Neural-network predictions for known or invented materials (not simulated directly).

[ML-r2SCAN meta-GGA] film of BeAu on AlGaN₂(0001̄): interface energy = 0.09 J/m²
[ML-HSE06 hybrid DFT] Pt2SnS6 in C2/m, Mn on Sn's site (remark: further charges may be stable): transition level above valence band (0/-1) = 1.07 eV
[ML-r2SCAN+rVV10 with HSE06 band edges] Cs₂GeF₆(110) [Fm3̄m]/GaAs(110) [F4̄3m] heterostructure, lattice match 2: valence offset (film less substrate) = -5.97 eV
[ML-r2SCAN+rVV10] RuAl(110) [Pm3̄m]/MgO(100) [Fm3̄m] stack, lattice match 2 (remark: this method failed a lab check): work of separation = 0.88 J/m²
[ML-r2SCAN+rVV10] S₂H₁₀F₁₀N₂Np₂ in C2/c, No. 15, (110) facet, from the bulk band edges: ionization potential = 6.22 eV
[ML-r2SCAN meta-GGA] MgMoO4 in Iba2: electronic permittivity = 3.34
[ML-r2SCAN meta-GGA] beta-calcium, dilute Cu impurity: heat of solution from its element = 0.72 eV
[ML-r2SCAN+rVV10 with HSE06 band edges] Sr-terminated SrHfO₃(010) covered by Sr(111): electron barrier = 1.15 eV
[ML-r2SCAN meta-GGA] film of K on Ge(111): interface energy = -0.02 J/m²
[ML-r2SCAN meta-GGA] cerium cobalt carbide (CeCoC₂) in Amm2, No. 38: shear modulus = 90 GPa
[ML-r2SCAN meta-GGA] crystalline Nb₃W on an a-HfO₂ substrate (remark: a learned potential made the glass): unrelaxed work of separation = 3.08 J/m²
[ML-r2SCAN meta-GGA] film of VPt₂ on GaN(0001̄): interface energy = 1.70 J/m²
[ML-r2SCAN meta-GGA] Rb₁₀Hf₂Tl₅Ga₃O₂₀ in P2, No. 3: static dielectric constant = 13.7
[ML-r2SCAN meta-GGA] amorphous SiO₂/HfO₂ with a mixed-oxide dipole layer (75% Nb, 25% Pa) (remark: a learned potential made the glass; this method failed a lab check; the HfO2 is largely crystalline): threshold shift = -0.216 V
[ML-HSE06 hybrid DFT] SrCa(O₂)₂ in R3̄, No. 148: estimated band gap = 5.17 eV
[ML-HSE06 with spin–orbit coupling] Si0.09375Ge0.90625/MgS on GaAs(110) (remark: this method failed a lab check): electron barrier from the first layer into the second = 0.52 eV
[ML-r2SCAN meta-GGA] LaNb2Co9 in R-3m, (0001) surface: surface energy = 1.86 J/m²
[ML-r2SCAN+rVV10 with HSE06 band edges] IrO₂(110) contact to PtSe₂ monolayer (remark: this method failed a lab check): electron barrier = 1.06 eV
[ML-r2SCAN, quasi-harmonic to first order] Fe-Ga-Al compound FeGa₄Al in I4/mcm, No. 140: mean linear thermal expansion at 300 K by r2SCAN = 17.3 10⁻⁶/K
[ML-RPBE] Sc₄IBr₃ in Cmc2₁, No. 36, (010) facet: adsorption energy of H by RPBE = -0.44 eV
[ML-r2SCAN meta-GGA] Cu-Au-Zn compound CuAu₆Zn₈ in R3̄, No. 148: estimated band gap = 0.00 eV
[ML-RPBE] protactinium beryllium boride (Pa₂BeB₁₀) in P3̄m1, No. 164, (202̄1) facet: adsorption energy of H by RPBE = -0.74 eV
[ML-r2SCAN meta-GGA] magnesium niobium nitride (MgNbN₂) in R3̄m, No. 166, (0001) facet: work function = 3.15 eV
[ML-r2SCAN meta-GGA] Rb₂Hf₂ZrCo₃Se₁₀ in P3m1, No. 156 (remark: without LO-TO splitting): highest zone-center phonon frequency = 271 cm⁻¹